Calculated results with some random noise added

crystal, space group, system, theory, remark, result
zinc-blende GaAs, -, B on Ga's site next to a vacancy of Ga, approximate HSE06, B_Ga–v_Ga can rearrange into a lower defect, thermodynamic 0/-1 level above the valence band 0.25 eV
2H-WSe2, P63/mmc, phosphorus replacing a selenium atom, approximate HSE06, -, 0/-1 thermodynamic level (from VBM) -0.07 eV
β-Si3N4, -, C at a N site paired with substitutional Mg on the Si sublattice, approximate HSE06, C_N–Mg_Si can rearrange into a lower defect, thermodynamic charge transition level (-1/-2) from the valence band 2.74 eV
bixbyite Y2O3, -, V_Y-H_i pair, approximate HSE06, the host may rearrange around v_Y–H_i(+2); the host may rearrange around v_Y–H_i(+1), +2/+1 ionization level above the VBM 0.66 eV
α-Al2O3, -, Hf substituting for Al and Ga occupying one Al site on neighbouring sites, approximate HSE06, some electrons of Ga_Al–Hf_Al(-3) may be the host's own, thermodynamic charge transition level (-1/-3) from the valence band 8.12 eV
"SiGe, ordered as zinc blende (the real alloy is random)", -, V_Ge vacancy, approximate HSE06, v_Ge(-1) can rearrange into a lower defect; v_Ge(-2) can rearrange into a lower defect, transition level for -1/-2 relative to the VBM 0.69 eV
monoclinic ZrO2, -, nearest-neighbor pair of a silicon atom occupying a zirconium site and carbon in place of one oxygen atom, approximate HSE06, -, energy of the +4/+3 transition above the valence band top 2.67 eV
rutile GeO2, -, complex of N at a site normally held by O and a single As atom replacing Ge at nearest-neighbour separation, approximate HSE06, -, ε(+1/0) referenced to the valence band edge 0.86 eV
monoclinic HfO2, P21/c, 1NN complex of Sc occupying one Hf site with the In-on-Hf substitution, approximate HSE06, -, ε(0/-1) above the valence band maximum 0.9 eV
bixbyite In2O3, -, nearest-neighbor pair of a zinc atom occupying an indium site and germanium substituting for indium, approximate HSE06, -, ε(+1/0) referenced to the valence band edge 0.5 eV
zircon-type HfSiO4, -, N on O's site next to Ti on Hf's site, approximate HSE06, N_O–Ti_Hf(+5) may not be converged; N_O–Ti_Hf(+4) may not be converged; the host may rearrange around N_O–Ti_Hf(+4); the host may rearrange around N_O–Ti_Hf(+5), ε(+5/+4) − E_V 0.29 eV
zircon-type ZrSiO4, -, Al on Si's site next to interstitial H, approximate HSE06, -, E(+1/0) − E_VBM 0.27 eV